Surrogate-model predictions

formula, method, remark, W_sep [J/m²]
Ir(110) (Fm-3m)/InTe(111) (Fm-3m) stack, ML-r2SCAN+rVV10, -, 2.89
ScAlO3(001) (Pnma)/Sr3SiO(100) (Pnma) stack, ML-r2SCAN+rVV10, -, 0.97
Cr2O3(0001) (R-3c)/InGaSb2(100) (P-4m2) [zincblende (110)] stack, ML-r2SCAN+rVV10, -, 1.14
Ti3AlC2(0001) (P63/mmc)/Ca4As2O(001) (I4/mmm) stack, ML-r2SCAN+rVV10, this method failed a lab check: work of separation, 1.5
MoP(10-10) (P-6m2)/Fe4N(111) (Pm-3m) stack, ML-r2SCAN+rVV10, -, 4.46
CaO(100) (Fm-3m)/SrPo(100) (Fm-3m) stack, ML-r2SCAN+rVV10, -, 0.61
Sb(0001)/Ta-ended 211 MAX-structured Ta2AlC(0001), ML-r2SCAN+rVV10, "this method has passed no lab check, and failed one on pairs that react", 1.98
MoTe2(001) (P21/m)/ScCl3(0001) (R-3) stack, ML-r2SCAN+rVV10, this method failed a lab check: work of separation, 0.21
PtSi(100) (Pnma)/TiGa3(112) (I4/mmm) stack, ML-r2SCAN+rVV10, -, 2.5
Li2AgSb(100) (F-43m)/RbCl(100) (Fm-3m) stack, ML-r2SCAN+rVV10, -, 0.49
WSi2(001) (I4/mmm)/Ge(100) (Fd-3m) stack, ML-r2SCAN+rVV10, this method failed a lab check: work of separation, 2.1
YGa2(11-20) (P6/mmm)/Co(0001) (P63/mmc) stack, ML-r2SCAN+rVV10, -, 3.24
AlTi4N3(0001) (P63/mmc)/NaRhO2(10-14) (R-3m) stack, ML-r2SCAN+rVV10, this method failed a lab check: work of separation, 4.14
P63mc GaN(11-20) on P41212 MgAs4(101), ML-r2SCAN+rVV10, -, 1.02
Nb3Ge(110) (Pm-3n)/RbTmO2(10-14) (R-3m) stack, ML-r2SCAN+rVV10, this method failed a lab check: work of separation, 1.73
Fm-3m Co2MnGa(100) on I41md NbP(001), ML-r2SCAN+rVV10, -, 4.76
Fm-3m LaN(100) on P4/mbm RbAlF4(111), ML-r2SCAN+rVV10, -, 0.73
YZn(110) (Pm-3m)/Ag2BaSnSe4(001) (I222) stack, ML-r2SCAN+rVV10, this method failed a lab check: work of separation, 1.93
Bi2Ir2O7(111) (Fd-3m)/InSe(0001) (P63/mmc) stack, ML-r2SCAN+rVV10, this method failed a lab check: work of separation, 0.35
BaCu2S2(001) (Pnma)/RbNdS2(10-14) (R-3m) stack, ML-r2SCAN+rVV10, -, 1.23
YPt2(100) (Fd-3m)/Ta(100) (Im-3m) stack, ML-r2SCAN+rVV10, -, 4.39
Sn(100) (I41/amd)/MoC(10-10) (P-6m2) stack, ML-r2SCAN+rVV10, -, 2
Pm-3m TiIr3(110) on R-3m NaInSe2(01-12), ML-r2SCAN+rVV10, this method failed a lab check: work of separation, 2.21
P6222 TaGe2(0001) on Pnma PtSi(101), ML-r2SCAN+rVV10, -, 2.81
Fd-3m Bi2Ru2O7(111) on P63/mmc Zr2N2S(0001), ML-r2SCAN+rVV10, this method failed a lab check: work of separation, 2.43
Pm-3m BaNbO3(110) on Fm-3m Rh(111), ML-r2SCAN+rVV10, -, 2.1
LaB6(111) (Pm-3m)/InN(0001)B (P63mc) stack, ML-r2SCAN+rVV10, this method failed a lab check: work of separation, 2.39
SrBiO3(10-1) (P21/c)/AlSb(110) (F-43m) stack, ML-r2SCAN+rVV10, -, 2.32
LiPd(10-11) (P-6m2)/TaC(100) (Fm-3m) stack, ML-r2SCAN+rVV10, -, 1.98
NbRh3(100) (Pm-3m)/Ag3PS4(010) (Pmn21) stack, ML-r2SCAN+rVV10, this method failed a lab check: work of separation, 2.44
Si(110) (Fd-3m)/GaF3(01-12) (R-3c) stack, ML-r2SCAN+rVV10, -, 1.28
Im-3m Fe(100) on P4/mmm FePt(001), ML-r2SCAN+rVV10, -, 4.44